Surrogate-model predictions (not simulated directly)

When amorphous Sb13Si23Se55Te9 is calculated with ML-HSE06 hybrid DFT (remark: a learned potential made the glass), the predicted band gap excluding tail states is 2.40 eV. When amorphous 91.9SiO2-8.1Ta2O5 (mol%) is calculated with ML-HSE06 hybrid DFT (remark: a learned potential made the glass), the predicted band gap including tail states is 5.67 eV. When amorphous 33.3La2O3-29.3Al2O3-37.4SiO2 (mol%) is calculated with ML-r2SCAN meta-GGA (remark: a learned potential made the glass), the predicted band gap including tail states is 4.32 eV. We ran ML-r2SCAN meta-GGA on amorphous 61Ga2O3·39Sc2O3 (remark: a learned potential made the glass) and found that its predicted band gap including tail states is 3.56 eV. When amorphous 83SiO2·17TiO2 is calculated with ML-HSE06 hybrid DFT (remark: a learned potential made the glass), the predicted band gap including tail states is 5.22 eV. We ran ML-r2SCAN meta-GGA on amorphous Si87La13 oxynitride with 14% N (remark: a learned potential made the glass) and found that its predicted band gap including tail states is 3.67 eV. When amorphous As27Sb3Se37Te33 is calculated with ML-r2SCAN+D3 (remark: a learned potential made the glass), the predicted band gap excluding tail states is 1.23 eV. When amorphous Sb48Ga4S48 is calculated with ML-HSE06 hybrid DFT (remark: a learned potential made the glass), the predicted band gap excluding tail states is 1.78 eV. We ran ML-HSE06 hybrid DFT on amorphous Si42Sb7Ge6Se39Te6 (remark: a learned potential made the glass) and found that its predicted band gap excluding tail states is 2.02 eV. When amorphous Ge23As5Sb2S61Se9 is calculated with ML-r2SCAN+D3 (remark: a learned potential made the glass), the predicted band gap excluding tail states is 2.29 eV. When amorphous Sb49As10Si8Se33 is calculated with ML-r2SCAN+D3 (remark: a learned potential made the glass), the predicted band gap excluding tail states is 1.17 eV. We ran ML-r2SCAN+D3 on amorphous Te14Ge21Se42S23 (remark: a learned potential made the glass) and found that its predicted band gap excluding tail states is 1.68 eV. When amorphous Si0.49Al0.36Ta0.15O1.09N0.537 is calculated with ML-HSE06 hybrid DFT (remark: a learned potential made the glass), the predicted band gap including tail states is 3.75 eV. We ran ML-HSE06 hybrid DFT on amorphous As25Te65Se10 (remark: a learned potential made the glass) and found that its predicted band gap excluding tail states is 1.32 eV. We ran ML-r2SCAN meta-GGA on amorphous Sr61Sc31Y8 oxide (remark: a learned potential made the glass) and found that its predicted band gap including tail states is 3.36 eV. When amorphous Si0.8Ta0.2O1.772N0.219 is calculated with ML-r2SCAN meta-GGA (remark: a learned potential made the glass), the predicted band gap including tail states is 2.92 eV. We ran ML-HSE06 hybrid DFT on amorphous Ga25As2Te60Se13 (remark: a learned potential made the glass) and found that its predicted band gap excluding tail states is 1.42 eV. We ran ML-r2SCAN+D3 on amorphous As17Ga10Ge7S66 (remark: a learned potential made the glass) and found that its predicted band gap excluding tail states is 2.01 eV. When amorphous Si21Ge16Se63 is calculated with ML-r2SCAN+D3 (remark: a learned potential made the glass), the predicted band gap excluding tail states is 2.01 eV. We ran ML-HSE06 hybrid DFT on amorphous Ge19Ga17S64 (remark: a learned potential made the glass) and found that its predicted band gap excluding tail states is 2.85 eV. When amorphous Mg0.5Si0.5O1.091N0.273 is calculated with ML-r2SCAN meta-GGA (remark: a learned potential made the glass), the predicted band gap including tail states is 3.41 eV. We ran ML-HSE06 hybrid DFT on amorphous Sb29Ge61Se10 (remark: a learned potential made the glass) and found that its predicted band gap excluding tail states is 1.35 eV. We ran ML-r2SCAN+D3 on amorphous S27Te73 (remark: a learned potential made the glass) and found that its predicted band gap excluding tail states is 0.91 eV. When amorphous Si0.96Mg0.04O1.042N0.612 is calculated with ML-r2SCAN meta-GGA (remark: a learned potential made the glass), the predicted band gap including tail states is 3.61 eV. When non-crystalline silicon scandium oxynitride (Sc/(Si+Sc) = 0.04, N/(N+O) = 0.29) is calculated with ML-r2SCAN meta-GGA (remark: a learned potential made the glass), the predicted band gap including tail states is 3.38 eV. We ran ML-HSE06 hybrid DFT on amorphous Sb78Y16Al6 oxide (remark: a learned potential made the glass) and found that its predicted band gap including tail states is 3.69 eV. When amorphous Si36Sb8Se39Te17 is calculated with ML-r2SCAN+D3 (remark: a learned potential made the glass), the predicted band gap excluding tail states is 1.75 eV. When amorphous Si0.51La0.49O1.029N0.484 is calculated with ML-r2SCAN meta-GGA (remark: a learned potential made the glass), the predicted band gap including tail states is 3.19 eV. We ran ML-r2SCAN meta-GGA on amorphous 86.7SiO2-11.2SrO-2Y2O3 (mol%) (remark: a learned potential made the glass) and found that its predicted band gap including tail states is 4.55 eV. When amorphous Ge23Si13S50Sb14 is calculated with ML-HSE06 hybrid DFT (remark: a learned potential made the glass), the predicted band gap excluding tail states is 2.19 eV. We ran ML-r2SCAN+D3 on amorphous Ga9Ge7Sb13Te32S39 (remark: a learned potential made the glass) and found that its predicted band gap excluding tail states is 1.26 eV. We ran ML-r2SCAN meta-GGA on amorphous Y34Si29Sc22Al15 oxide (remark: a learned potential made the glass) and found that its predicted band gap including tail states is 4.44 eV.